Compound; Functional; Remark; Mean bond distance [Å]
amorphous Ti0.4Ta0.12C0.17N0.31 (mass density 2.865 g cm⁻³); ML-r²SCAN+rVV10; a learned potential made the glass; 1.998